Surrogate-model predictions

surrogate HSE06 run on monoclinic HfO2 [P21/c], B on Hf's site next to S on O's site (remark: shallow levels aren't counted) finished: transition level above valence band (+3/+1) = 2.32 eV